{"formula": "SrₓCa₁₋ₓZrO₃ (x = 0.5)/BaₓPb₁₋ₓTiO₃ (x = 0.5) heterojunction on a (001) BiAl₀.₅Lu₀.₅O₃ substrate", "xc": "an ML model of a dielectric-dependent hybrid + SOC", "remark": "this method failed a lab check", "conduction band offset (second layer relative to the first layer) [eV]": -2.06}
{"formula": "Cd₀.₆₂₅Mg₀.₃₇₅S₀.₄₃₇₅Se₀.₅₆₂₅/ZnSe₁₋ₓTeₓ (x = 0.5625) heterojunction on a (001) InP substrate", "xc": "ML-HSE06 + SOC", "remark": "this method failed a lab check", "conduction band offset (second layer relative to the first layer) [eV]": 0.66}
{"formula": "In7AlAs8", "sg": "F-43m", "case": "neutral As vacancy, As-rich", "xc": "ML-r²SCAN+rVV10", "formation energy [eV]": 2.70}
{"formula": "Au₈Ba₃", "sg": "C2/m, monoclinic", "case": "(201̄)-oriented surface", "xc": "ML-DFT-r2SCAN", "work function φ [eV]": 3.28}